# Values estimated by a neural network

We ran an ML model of a dielectric-dependent hybrid + SOC on the β-(AlxGa1−x)2O3 (x = 0.75)–β-AlxIn1−xGaO3 (x = 0.75) heterointerface on β-Al1.25Ga0.75O3(−201) (remark: this method failed a lab check) and found that its hole barrier from the first layer into the second is -0.5 eV.